Estimated by a model fitted to DFT

monoclinic HfO2, first-neighbour pair formed by Mn at an interstitial site and La on the Hf sublattice / surrogate HSE06 / binding energy for La_Hf(-1) + Mn_i(+2) → La_Hf–Mn_i(+1) 0.8 eV
3C-SiC (F-43m), nearest-neighbour configuration of a single S atom replacing C and the Ge_C substitutional defect / ML-predicted HSE06 / E_B (neutral) -0.11 eV